## Cu₃MgO₆Rh₂ (C2/m)
ML-DFT (r2SCAN) results
compression modulus: 162 GPa

## C₁₀H₈N₂O₇P₂Sn₃ (P1̄)
ML-r²SCAN+rVV10 results
hole effective mass m_h*: 3.15 m0

## Cs₃DyHgS₆Te₃(110) (Cc), from the bulk band edges
ML-DFT (r2SCAN) results
remark: 4f levels left out
valence band maximum below the vacuum level: 4.57 eV

## Br₆CsGeY (Amm2)
ML-r²SCAN+rVV10 results
remark: without LO-TO splitting
top zone-centre optical mode: 212 cm^-1

## C₃N₄Nb₄Sc₃ (R3̄m), neutral point defect v_N, N-rich regime
ML-DFT (r2SCAN) results
E_form: 2.54 eV

## AsMnS (Pmn2₁)
ML-hybrid DFT (HSE06) results
estimated band-gap energy: 0.00 eV

## Br₄SSb₂ (P1)
ML-r²SCAN+rVV10 results
formation energy per atom: -0.58 eV atom⁻¹

## KMgF₃(100) (Pm3̄m)/CdSnAs₂(110) (I4̄2d) heterostructure
ML-r²SCAN+rVV10 with HSE06 band edges results
valence band step from CdSnAs₂ to KMgF₃: -4.74 eV

## InRuO4 (P2/c), (11-1) surface
ML-DFT (r2SCAN) results
valence band maximum below the vacuum level: 6.25 eV

## YRh₅ on a c-BN(110) substrate
ML-r²SCAN with HSE06 band edges results
remark: this method failed a lab check
Schottky barrier height for electrons: 2.82 eV

## Ca₂CoH₆O₆ (Aem2)
ML-r²SCAN+U and HSE06 results
ε(0): 11.5

## amorphous Ge₂₉As₂₈Te₈S₃₅
an ML model of a learned potential results
specific mass: 3.88 g/cm^3

## C₂Zr₃ (I4₁/amd)
ML-DFT (r2SCAN) results
plasma energy: 2.91 eV

## P₄V₆Zr (C2/m)
ML-r²SCAN+rVV10 results
compression modulus: 194 GPa

## Ba2SbO2SI (P21/m)
ML-r²SCAN+rVV10 results
electron effective mass m*: 0.93 m0

## Ca₆Mg₇ (R3̄m), neutral point defect v_Ca, Ca-rich regime
ML-DFT (r2SCAN) results
E_form: 1.30 eV

## amorphous As₄₄Sb₂₀Se₃₆
ML-DFT (r2SCAN) results
remark: a learned potential made the glass
static relative permittivity: 19.2

## Na18MgFe2Co3S12O3 (P42/nmc)
ML-r²SCAN+U and HSE06 results
electronic dielectric constant: 3.79

## amorphous 71.3SiO₂·22.3ZrO₂·6.4B₂O₃
ML-r²SCAN+rVV10 results
remark: a learned potential made the glass
Young's modulus of elasticity: 62 GPa

## Sc2Ga5Ge15Pt6 (Cmme), Ge and Pt on each other's sites, charge: 0
ML-DFT (r2SCAN) results
site-exchange energy for two neighboring atoms: 1.15 eV

## AgAl₂Be₃Cu₁₁OsSc₄ (P4mm)
ML-DFT (r2SCAN) results
G: 51 GPa

## NbTe3 (Cmcm)
ML-PBEsol with spin–orbit coupling results
ρ(300 K): 55 μΩ cm

## monolayer MoTe₂ on an Ag(111) electrode
ML-r²SCAN+rVV10 with HSE06 band edges results
remark: this method failed a lab check
Schottky barrier height for electrons: 0.42 eV

## amorphous Bi₆₅S₃₅
ML-r²SCAN+rVV10 results
remark: a learned potential made the glass
gravimetric density: 6.88 g/cm^3